Surrogate-model predictions

Within ML-predicted r2SCAN+rVV10, a tetragonal Mo$_2$B(211)/L12 ThRh$_3$(100) stack is found to have a work of interfacial separation of 5.1 J m⁻².

Within ML-predicted r2SCAN+rVV10, a hexagonal LaZn$_5$(10$\bar{1}$0)/orthorhombic MgTi$_2$O$_5$(110) stack (remark: this method failed a lab check: work of separation) is found to have a work of interfacial separation of 1.7 J m⁻².

Within ML-predicted r2SCAN+rVV10, P42/mnm IrO2(101) on Pm-3m ScPd3(100) is found to have a work of interfacial separation of 4 J m⁻².

a tetragonal Ba$_2$Nb$_5$O$_9$(001)/B2 YAg(100) stack was studied in ML-predicted r2SCAN+rVV10, where its work of interfacial separation equals 2.2 J m⁻².

P2/c ScNbO4(010) on Fd-3m Ge(111) was studied in ML-predicted r2SCAN+rVV10, where its work of interfacial separation equals 0.8 J m⁻².

Within ML-predicted r2SCAN+rVV10, C2/m CoGe(001) on Fd-3m HfW2(100) is found to have a work of interfacial separation of 5 J m⁻².

a monoclinic TaSb$_2$(20$\bar{1}$)/hexagonal CrSb(0001) stack was studied in ML-predicted r2SCAN+rVV10, where its work of interfacial separation equals 1.9 J m⁻².

Pm-3m NiAl(110) on P63/mmc Cr2AlC(10-10) was studied in ML-predicted r2SCAN+rVV10, where its work of interfacial separation equals 2.4 J m⁻².

Rh(001) in contact with Ta$_2$B(101) (CuAl2 type) was studied in ML-predicted r2SCAN+rVV10 (remark: this method has passed no lab check, and failed one on pairs that react), where its work of separation (WoS) equals 5.7 J m⁻².

Within ML-predicted r2SCAN+rVV10, a hexagonal TiB$_2$(10$\bar{1}$1)/orthorhombic LaInO$_3$(100) stack (remark: this method failed a lab check: work of separation) is found to have a work of interfacial separation of 2.2 J m⁻².

Within ML-predicted r2SCAN+rVV10, I222 Ag2BaSnSe4(001) on P4/nmm BiOF(001) is found to have a work of interfacial separation of 0.4 J m⁻².

Within ML-predicted r2SCAN+rVV10, a hexagonal Mn$_5$Ge$_3$(10$\bar{1}$0)/cubic AlAs(110) stack (remark: this method failed a lab check: work of separation) is found to have a work of interfacial separation of 1.3 J m⁻².

R-3m PdCoO2(0001) on I41md TaP(103) was studied in ML-predicted r2SCAN+rVV10, where its work of interfacial separation equals 4.4 J m⁻².

a hexagonal YGa$_2$(0001)/hexagonal Ta$_2$GaC(0001) stack was studied in ML-predicted r2SCAN+rVV10, where its work of interfacial separation equals 3.9 J m⁻².

a cubic SrMg(110)/tetragonal ZnCN$_2$(110) stack was studied in ML-predicted r2SCAN+rVV10 (remark: this method failed a lab check: work of separation), where its work of interfacial separation equals 1.1 J m⁻².

a cubic ScB$_{12}$(100)/tetragonal HfSiS(001) stack was studied in ML-predicted r2SCAN+rVV10, where its work of interfacial separation equals 1.2 J m⁻².

Within ML-predicted r2SCAN+rVV10, a β-BeO$_2$H$_2$(001)/trirutile MgTa$_2$O$_6$(100) stack is found to have a work of interfacial separation of 1.2 J m⁻².

Within ML-predicted r2SCAN+rVV10, Be(0001) in contact with CeO$_2$(111) (fluorite type) (remark: this method failed a lab check: a work of adhesion's change between two substrates) is found to have a work of separation (WoS) of 1.8 J m⁻².

Within ML-predicted r2SCAN+rVV10, the cubic HoRh(110)/monoclinic PrCuS2(001) interface (remark: this method failed a lab check: work of separation) is found to have a work of interfacial separation of 1.8 J m⁻².

Within ML-predicted r2SCAN+rVV10, a trigonal MgBr$_2$(0001)/orthorhombic Pb$_2$OClF(001) stack is found to have a work of interfacial separation of 0.2 J m⁻².

an orthorhombic SrNbO$_3$(010)/hexagonal Hf(0001) stack was studied in ML-predicted r2SCAN+rVV10, where its work of interfacial separation equals 2.8 J m⁻².

Within ML-predicted r2SCAN+rVV10, a fluorite-type DyH$_2$(110)/tetragonal MgF$_2$(110) stack (remark: this method failed a lab check: work of separation) is found to have a work of interfacial separation of 0.9 J m⁻².

Within ML-predicted r2SCAN+rVV10, R-3c LaCuO3(10-14) on Fm-3m KF(100) (remark: this method failed a lab check: work of separation) is found to have a work of interfacial separation of 0.3 J m⁻².

a tetragonal Ca$_4$Sb$_2$O(001)/orthorhombic SrGd$_2$O$_4$(001) stack was studied in ML-predicted r2SCAN+rVV10, where its work of interfacial separation equals 0.7 J m⁻².